Surrogate-model predictions

TmTl(100) with an Ag3Sn(001) overlayer
functional: ML-r2SCAN+rVV10
work of separation: 2.3 J/m2